Machine-learning estimates, not calculations

crystal, space group, system, functional, result
hafnium oxide (HfO₂), "Pca2₁, orthorhombic", pair made of interstitial oxygen and a hafnium vacancy, estimated HSE06, binding energy (positive if they attract) (between neutral defects) 2.22 eV
α-Al2O3, R-3c, B on Al's site next to Cl on O's site, estimated HSE06, binding energy (positive if they attract) (B_Al(-2) + Cl_O(+1) → B_Al–Cl_O(-1)) 2.62 eV
3C-SiC, -, pair made of potassium at an interstitial site and boron incorporated on the carbon sublattice, ML-estimated HSE06, binding energy (positive if they attract) (B_C(-1) + K_i(+1) → B_C–K_i(0)) 0.88 eV